Surrogate-model predictions

According to ML-predicted HSE06, O on the N site beside La in place of one B atom in cubic BN (remark: shallow levels aren't counted) has an energy of the +1/0 transition above the valence band top of 4.83 eV. At the ML-estimated HSE06 level, Nb on Si's site next to interstitial H in zircon-type HfSiO4 (remark: shallow levels aren't counted) shows a (+2/0) level measured from the valence band maximum of 3.71 eV. At the ML-predicted HSE06 level, the Be-on-Al substitution directly beside an interstitial Fe atom in wurtzite AlN in P63mc shows a binding energy (positive if they attract) (Be_Al(-1) + Fe_i(0) → Be_Al–Fe_i(-1)) of 0.45 eV. At the estimated HSE06 level, a nearest-neighbor pair of interstitial Li and a Be atom at an interstitial site in α-quartz SiO2 shows a binding energy (positive if they attract) (Fermi level at mid-gap) of -1.38 eV. According to estimated HSE06, Li on Ga's site next to interstitial O in β-Ga2O3 has a binding energy associated with Li_Ga(0) + O_i(+1) → Li_Ga–O_i(+1) of 1.89 eV. According to surrogate HSE06, Pd on the C site next to a vacant C site in 4H-SiC in P63mc has a complex binding energy with E_F at the valence band's top of 0.26 eV. At the ML-estimated HSE06 level, Y on Zn's site next to interstitial H in wurtzite ZnO in P63mc shows a binding energy (positive if they attract) (Y_Zn(+1) + H_i(+1) → Y_Zn–H_i(+2)) of -0.4 eV. At the ML-predicted HSE06 level, a vacant O site next to Te substituting for O in anatase TiO2 shows a charge-neutral pair binding energy of 0.55 eV. According to ML-estimated r2SCAN, diffusing S interstitials carrying total charge 0 in cuprite Cu2O has a migration barrier of 0.6 eV. At the estimated HSE06 level, a complex of Cu at an interstitial site and the H interstitial at nearest-neighbour separation in monoclinic ZrO2 in P21/c shows a binding energy with the Fermi level at the conduction band's bottom of 0.16 eV. According to ML-r2SCAN, C_i [-1] in GaAs (zinc-blende) has a migration barrier of 0.88 eV. At the surrogate HSE06 level, a lithium atom occupying a hafnium site next to a missing oxygen atom in ferroelectric orthorhombic HfO2 (remark: shallow levels aren't counted) shows a +1/-1 level, VBM-referenced of 1.33 eV.